Approximate values from a learned model for real and hypothetical materials (not first-principles results)

[ML-DFT-r2SCAN] Ca4InN2Bi in P-6m2, no. 187: R at λ = 550 nm = 39 %
[ML-DFT-r2SCAN] IrFrO3 in P6_3/mmc, no. 194: R at λ = 550 nm = 18 %
[ML-DFT-r2SCAN] Ni3Zr7P9 in P2_12_12, no. 18: R at λ = 550 nm = 47 %
[ML-DFT-r2SCAN] MgAg4Al in Amm2: R at λ = 550 nm = 67 %
[ML-DFT-r2SCAN] Sm3Mg15Al3Pt10Au6 in Pmmm: R at λ = 550 nm = 64 %
[ML-r2SCAN+rVV10] Cu6TeSe11 in Cmmm, no. 65: R at λ = 550 nm = 41 %
[ML-DFT-r2SCAN] La2AgAu3Sn4 in P-4m2: R at λ = 550 nm = 56 %
[ML-DFT-r2SCAN] Pt2SiP in P2_1/c, no. 14: R at λ = 550 nm = 47 %